Machine-learning estimates, not calculations

Formula; Symmetry; Case; Method; Remark; Result
sapphire (Al2O3); -; defect pair of Al-site Be and Al-site Fe; ML-estimated HSE06; -; pairing energy for neutral pair from neutral constituents (energy cost of separating the pair) 0.75 eV
zinc-blende CdTe; F-43m; B on Cd's site next to interstitial C; surrogate HSE06; shallow levels aren't counted; trap level Et − Ev (+3/+1) 0.14 eV
β-Si3N4; P63/m; Ca on Si's site next to interstitial Li; ML-estimated HSE06; shallow levels aren't counted; trap depth Ec − Et (-1/-3) 0.01 eV
monoclinic ZrO2; P21/c; N on O's site next to S on O's site; ML-estimated HSE06; shallow levels aren't counted; trap level Et − Ev (+7/+5) 0.97 eV
InGaZnO4; P2/m, no. 10; defect pair of a Ga antisite on the Zn site and Zn-site Zr, modeled as an ordered alloy; surrogate HSE06; -; pairing energy for Fermi energy at mid-gap (energy cost of separating the pair) -0.61 eV
wurtzite GaN; P63mc; Nb on Ga's site next to interstitial Na; ML-predicted HSE06; shallow levels aren't counted; trap level Et − Ev (+2/+1) 2.14 eV
monoclinic HfO2; P21/c; Na on Hf's site next to W on Hf's site; estimated HSE06; -; pairing energy for (Na_{Hf}–W_{Hf})^{-2} from Na_{Hf}^{-3} + W_{Hf}^{+1} (energy cost of separating the pair) 0.98 eV
SrTiO3; I4/mcm; Se migration by the interstitial mechanism, tetragonal, charge +6; surrogate HSE06; -; migration barrier 2.58 eV